ML estimates for materials that may not exist.

ML-DFT (r2SCAN) gives NaBaBr<sub>3</sub>(100) (space group Pnma, #62) an E<sub>vac</sub> − E<sub>VBM</sub> of 6.9 eV. ML-DFT (r2SCAN) gives amorphous Si58Al42 oxynitride with 22% N (remark: a learned potential made the glass) a formation energy per atom of -2.5 eV atom⁻¹. ML-DFT (r2SCAN) predicts that La<sub>2</sub>Mg<sub>7</sub>AlP<sub>17</sub> (space group Pmmm, #47) has a directionally averaged lattice thermal conductivity κ<sub>l</sub> at 300 K for a monoisotopic composition (Peierls–Boltzmann equation, r2SCAN) of 3 W/m·K. ML-r²SCAN+rVV10 with HSE06 band edges predicts that CaCN<sub>2</sub> (01-12) (R-3m)/CuGaS<sub>2</sub> (110) (I-42d) has a VBO (film − the substrate) of -1.6 eV.